Neural-network predictions for real and hypothetical materials (not calculations).

With ML-r2SCAN, we obtain for In3AsS3 (space group P213) a birefringence of 0.01.